Properties predicted by machine learning for real and hypothetical materials

compound	functional	remark	density [g/cm³]
amorphous Si90Al10 oxynitride with 10% N	ML-r2SCAN+rVV10	a learned potential made the glass	2.36
melt-quenched amorphous Si–Al–B–O–N (20.8 at.% Si, 15.2 at.% Al, 4 at.% B, 39.6 at.% O and 20.4 at.% N)	ML-r2SCAN+rVV10	a learned potential made the glass	2.76
amorphous Zn49In31Hf20 oxide	ML-r2SCAN+rVV10	a learned potential made the glass	6.98
a-MgYP (atomic ratio Mg:Y:P = 59:9:32)	ML-r²SCAN	a learned potential made the glass	2.57
melt-quenched amorphous Zr19.8La16.2O64	ML-r2SCAN+rVV10	a learned potential made the glass	5.84
melt-quenched amorphous Si–Zr–Y–O–N (28.2 at.% Si, 7 at.% Zr, 5.7 at.% Y, 19.5 at.% O and 39.6 at.% N)	ML-r2SCAN+rVV10	a learned potential made the glass	3.79
melt-quenched amorphous Ca–Al–Si–O–N (19 at.% Ca, 15.3 at.% Al, 12.1 at.% Si, 28.4 at.% O and 25.2 at.% N)	ML-r2SCAN+rVV10	a learned potential made the glass	2.97
melt-quenched amorphous Si–Al–O–N (25.1 at.% Si, 16.7 at.% Al, 23.8 at.% O and 34.3 at.% N)	ML-r2SCAN+rVV10	a learned potential made the glass	2.97
melt-quenched amorphous Te20.5Nb5.6Al3.6Si3.3O67	ML-r2SCAN+rVV10	a learned potential made the glass	4.86
amorphous Ni55Sn35P10 oxide	ML-r2SCAN+rVV10	a learned potential made the glass	5.70
melt-quenched amorphous B36Al4O60	ML-r2SCAN+rVV10	a learned potential made the glass	2.05
melt-quenched amorphous Hf17.7Ca8.8Si7Al3.3O63.2	ML-r2SCAN+rVV10	a learned potential made the glass	6.10
melt-quenched amorphous B20.7Si11.7Ca6.6O61	ML-r2SCAN+rVV10	a learned potential made the glass	2.30
amorphous Ti69Nb31 oxide	ML-r2SCAN+rVV10	a learned potential made the glass	4.16
melt-quenched amorphous Bi17.6Ta14.6Zr1.7O66.2	ML-r2SCAN+rVV10	a learned potential made the glass	8.25
melt-quenched amorphous GeAsTe (atomic ratio Ge:As:Te = 16:40:44)	ML-r2SCAN+rVV10	a learned potential made the glass	5.21
amorphous Co46Fe41Hf13	ML-r²SCAN	a learned potential made the glass	9.62
melt-quenched amorphous Hf23.1Pb15.4O61.5	ML-r2SCAN+rVV10	a learned potential made the glass	8.88
melt-quenched amorphous Hf–Y–O–N (28.7 at.% Hf, 8.6 at.% Y, 47.7 at.% O and 15.1 at.% N)	ML-r2SCAN+rVV10	a learned potential made the glass	8.72
melt-quenched amorphous Al14.3Hf11.4Si10O64.3	ML-r2SCAN+rVV10	a learned potential made the glass	5.10
melt-quenched amorphous Ti12.7Al12.4Hf8.1Zr2.1O64.6	ML-r2SCAN+rVV10	a learned potential made the glass	5.31
melt-quenched amorphous GeAsTeS (atomic ratio Ge:As:Te:S = 12:48:21:19)	ML-r2SCAN+rVV10	a learned potential made the glass	4.53
amorphous Si68Nb32 oxide	ML-r2SCAN+rVV10	a learned potential made the glass	2.85
melt-quenched amorphous Al22.4B17.6O60	ML-r2SCAN+rVV10	a learned potential made the glass	2.63